Task: estimate the ML-r2SCAN+U+rVV10 result for triclinic magnesium vanadium gallium oxide Mg<sub>3</sub>VGa<sub>2</sub>O<sub>12</sub> in P-1, triclinic.
Answer: predicted minimum direct band gap 2.04 eV